Estimates from a network trained on simulations for real and hypothetical materials:

formula  space group  system  method  ionization potential [eV]
Cu2ZnPdO4(001) surface  Cmmm  from the bulk band edges  ML-HSE06  5.67